Estimated by a model fitted to DFT

Task: estimate the surrogate HSE result for the Ga–Li complex (Ga_i–Li_i) in wurtzite gallium nitride (remark: shallow levels aren't counted).
Answer: (+4/+2) thermodynamic transition level above the valence band edge 1.54 eV

Task: estimate the ML-HSE result for substitutional P on the O site adjacent to a vanadium interstitial in o-hafnium oxide (Pca2_1) (remark: shallow levels aren't counted).
Answer: (-2/-3) thermodynamic transition level above the valence band edge 5.68 eV

Task: estimate the ML-predicted HSE result for the Au–Zr complex (Au_C–Zr_C) in 4H-silicon carbide (remark: shallow levels aren't counted).
Answer: (+2/+1) thermodynamic transition level above the valence band edge 0.67 eV

Q: What does ML-estimated HSE give for Sn on C's site next to Ti on C's site in C (Fd-3m) (remark: shallow levels aren't counted)?
A: The (+1/0) thermodynamic transition level above the valence band edge is 2.9 eV.

Task: estimate the estimated HSE result for the vacancy–Fe complex (V_O–Fe_i) in alpha-quartz silica (remark: shallow levels aren't counted).
Answer: (+2/+1) thermodynamic transition level above the valence band edge 1.91 eV

Q: What does surrogate HSE give for Ca on Al's site next to Mn on Al's site in wurtzite AlN (P63mc) (remark: shallow levels aren't counted)?
A: The (0/-1) thermodynamic transition level above the valence band edge is 1.86 eV.

Q: What does surrogate HSE give for the Be–La complex (Be_In–La_In) in bixbyite indium oxide (Ia-3) (remark: shallow levels aren't counted)?
A: The (+1/0) thermodynamic transition level above the valence band edge is 1.04 eV.

Q: What does ML-HSE give for P on As's site next to a vacancy of Ga in zinc-blende GaAs (F-43m) (remark: shallow levels aren't counted)?
A: The (0/-1) thermodynamic transition level above the valence band edge is 0.16 eV.